These calculated values have been blurred a little, so none is exact

approximate HSE06 predicts that the nearest-neighbour pair of C at a site normally held by Ga and the Ga vacancy in wurtzite GaN has a complex binding energy, C_Ga(+1) + v_Ga(-2) → C_Ga–v_Ga(-1) of 2.15 eV.